Properties predicted by machine learning for materials that may not exist (not first-principles results).

ML-r²SCAN run on Ti3AlC2/Si (110) contact, with Ge segregated at the interface finished: γ_int = -0.80 J m-2
ML-r2SCAN+U run on monoclinic MoCo7Ca31O41 (space group C2/m, monoclinic) finished: shear modulus = 73 GPa